Calculated results with some random noise added

compound & symmetry & case & theory & remark & result \\
\hline
polar orthorhombic hafnium oxide & Pca21 & vacancy-Ti pair (VO–TiHf) & approximate HSE06 & - & ε(2+/+) − E_v 3.23 eV \\
GaN (gallium nitride) & - & Li-C pair (LiGa–CN) & approximate HSE06 & C_N–Li_Ga(+5) can rearrange into a lower defect; C_N–Li_Ga(+5) may not be converged; C_N–Li_Ga(+3) can rearrange into a lower defect; C_N–Li_Ga can rearrange into a lower defect & ε(5+/3+) − E_v 0.01 eV \\